{"compound": "V5ZnC2", "space_group": "Cmcm", "system": "(1 1 0) facet", "method": "ML-r²SCAN", "E_surf [J/m²]": 2.66}
{"compound": "Ag2ZnIn2Te5", "space_group": "C222_1", "system": "(3 1 0) facet", "method": "ML-r²SCAN", "E_surf [J/m²]": 0.31}
{"compound": "MgWMo2Se6", "space_group": "Cmcm", "system": "(1 1 0) facet", "method": "ML-r²SCAN+rVV10", "E_surf [J/m²]": 0.94}
{"compound": "SrIn2Ta2O7", "space_group": "I4/mmm", "system": "(0 0 1) facet", "method": "ML-r²SCAN", "E_surf [J/m²]": 0.22}
{"compound": "Nb2W5", "space_group": "R-3m", "system": "(0001) facet", "method": "ML-r²SCAN", "E_surf [J/m²]": 3.56}
{"compound": "Mn2Cu5Ge", "space_group": "Pbam", "system": "(1 3 0) facet", "method": "ML-r²SCAN+rVV10", "E_surf [J/m²]": 1.68}
{"compound": "Mn4SeS3", "space_group": "P-6m2", "system": "(20-21) facet", "method": "ML-r²SCAN", "E_surf [J/m²]": 0.62}
{"compound": "Ru3SiSn2", "space_group": "P4_2/nmc", "system": "(2 0 3) facet", "method": "ML-r²SCAN", "E_surf [J/m²]": 1.50}
{"compound": "ZnCdO2", "space_group": "Pna2_1", "system": "(1 0 0) facet", "method": "ML-r²SCAN", "E_surf [J/m²]": 0.99}
{"compound": "CaSc2Zn6", "space_group": "P6/mmm", "system": "(21-31) facet", "method": "ML-PBEsol", "E_surf [J/m²]": 1.23}
{"compound": "Rb2Mo2O7 (rubidium dimolybdate)", "space_group": "P-1", "system": "(1 1 0) facet", "method": "ML-PBEsol", "E_surf [J/m²]": 0.16}
{"compound": "Cu7As", "space_group": "P-6m2", "system": "(0001) facet", "method": "ML-r²SCAN+rVV10", "E_surf [J/m²]": 1.39}
{"compound": "ErAuSn", "space_group": "Pnma", "system": "(1 0 0) facet", "method": "ML-r²SCAN", "E_surf [J/m²]": 1.20}
{"compound": "Sc2SnTe", "space_group": "I41/amd", "system": "(101) surface", "method": "ML-r²SCAN", "E_surf [J/m²]": 0.73}
{"compound": "Y2MgTe", "space_group": "Pbcm", "system": "(0 1 0) facet", "method": "ML-r²SCAN", "E_surf [J/m²]": 0.74}
{"compound": "Mg4Pd2Zn", "space_group": "P4/mmm", "system": "(1 1 0) facet", "method": "ML-r²SCAN", "E_surf [J/m²]": 1.02}
{"compound": "NaCaAs", "space_group": "Pnma", "system": "(2 1 0) facet", "method": "ML-r²SCAN+rVV10", "E_surf [J/m²]": 0.75}
{"compound": "Cu4W5O17", "space_group": "P-1", "system": "(1 -1 0) facet", "method": "ML-r²SCAN", "E_surf [J/m²]": 0.50}
{"compound": "MnAl3", "space_group": "I4/mmm", "system": "(1 1 2) facet", "method": "ML-r²SCAN", "E_surf [J/m²]": 1.00}
{"compound": "TiN (titanium nitride)", "space_group": "P-6m2", "system": "(10-11) facet", "method": "ML-r²SCAN+rVV10", "E_surf [J/m²]": 2.58}
{"compound": "Hf2MoY3", "space_group": "R-3m", "system": "(01-12) facet", "method": "ML-r²SCAN", "E_surf [J/m²]": 1.24}
{"compound": "Pd3RhTe2", "space_group": "Ibam", "system": "(010) surface", "method": "ML-r²SCAN", "E_surf [J/m²]": 0.45}
{"compound": "Ba5Pd4S", "space_group": "Immm", "system": "(0 1 0) facet", "method": "ML-r²SCAN", "E_surf [J/m²]": 0.33}
{"compound": "SnAsSe", "space_group": "Pnma", "system": "(0 1 0) facet", "method": "ML-r²SCAN", "E_surf [J/m²]": 0.25}